Estimated by a model fitted to DFT

crystal, method, remark, interface separation energy [J m-2]
tetragonal BaHfN2(001) with a cubic ScPd3(111) overlayer, ML-predicted r2SCAN+rVV10, this method failed a lab check: work of separation, 1.2
cubic TiPtSn(100) with a hexagonal Ti(0001) overlayer, ML-predicted r2SCAN+rVV10, this method failed a lab check: work of separation, 3.56
cubic LiAlGe(110) with a cubic Sr3SnO(110) overlayer, ML-predicted r2SCAN+rVV10, this method failed a lab check: work of separation, 0.8
hexagonal MgTe(10-10) with a hexagonal Ho(0001) overlayer, ML-predicted r2SCAN+rVV10, this method failed a lab check: work of separation, 1.16
I41md TaP(103) on P63/mmc Zr2InN(10-10), ML-predicted r2SCAN+rVV10, -, 2.24
R-3m HgIn(01-12) on Fd-3m NdPt2(111), ML-predicted r2SCAN+rVV10, -, 2.37
cubic Ti3InN(110) with a tetragonal V3B2(201) overlayer, ML-predicted r2SCAN+rVV10, -, 4.72
cubic Sc3InN(111) with an orthorhombic Y3Ge4(001) overlayer, ML-predicted r2SCAN+rVV10, -, 2.31
cubic ZnTe(110) with a hexagonal Cd(10-11) overlayer, ML-predicted r2SCAN+rVV10, this method failed a lab check: work of separation, 0.7
R-3m Bi3Se4(0001) on R-3m KDyS2(10-11), ML-predicted r2SCAN+rVV10, this method failed a lab check: work of separation, 0.38
Cmcm ZrSi(001) on P63/mmc Pr(0001), ML-predicted r2SCAN+rVV10, -, 2.46
orthorhombic YScO3(100) with a rhombohedral BiFeO3(11-20) overlayer, ML-predicted r2SCAN+rVV10, -, 2.81